Machine-learning estimates, not calculations

| Formula | Theory | Remark | Ideal work of separation [J m-2] |
|---|---|---|---|
| Sc₅Ge₃(10-11) (P6₃/mcm) covered by Ti₆Ge₅(011) (Ibam) | ML-r²SCAN+rVV10 | - | 2.73 |
| P63/mmc VP(10-10) on Pm-3m CoAl(100) | ML-r²SCAN+rVV10 | - | 4.95 |
| C2/m Pt3Si(110) on Pnnm CrB4(001) | ML-r²SCAN+rVV10 | - | 3.88 |
| InBi(001) (P4/nmm) covered by LiPb(11-20) (R-3m) | ML-r²SCAN+rVV10 | - | 0.59 |
| Ta₄AlC₃(0001) (P6₃/mmc) covered by HoTl(111) (Pm-3m) | ML-r²SCAN+rVV10 | - | 3.2 |
| InOF(100) (Fddd) covered by ZnSnP₂(110) (I-42d) | ML-r²SCAN+rVV10 | - | 1.35 |
| FeB-structured ZrSi(210) with a Re(0001) overlayer | ML-r²SCAN+rVV10 | this method has passed no lab check, and failed one on pairs that react | 3.63 |
| YB₁₂(111) (Fm-3m) covered by MgAg(110) (Pm-3m) | ML-r²SCAN+rVV10 | - | 2.9 |
| Cr₂AlC(0001) (P6₃/mmc) covered by Nb₄AlC₃(0001) (P6₃/mmc) | ML-r²SCAN+rVV10 | - | 5.22 |
| Pd₃P₂S₈(0001) (P-3m1) covered by InBi(001) (P4/nmm) | ML-r²SCAN+rVV10 | this method failed a lab check: work of separation | 0.16 |
| R-3m AgScO2(01-12) on Fm-3m KBr(100) | ML-r²SCAN+rVV10 | - | 0.41 |
| Cu₃Al(100) (Pmmn) covered by Ru(10-11) (P6₃/mmc) | ML-r²SCAN+rVV10 | - | 4.19 |
| Hf₃Al₃C₅(0001) (P6₃/mmc) covered by Al(111) (Fm-3m) | ML-r²SCAN+rVV10 | - | 2.25 |
| Pnma P2O5(100) on Fm-3m Rb2PtCl6(110) | ML-r²SCAN+rVV10 | - | 0.17 |
| YF₃(010) (Pnma) covered by TiAlN₂(001) (P4/mmm) [rock salt (100)] | ML-r²SCAN+rVV10 | this method failed a lab check: work of separation | 0.98 |
| Ta-terminated TaN(0001) (ε-TaN type) with a Ta(110) overlayer | ML-r²SCAN+rVV10 | this method has passed no lab check, and failed one on pairs that react | 5.6 |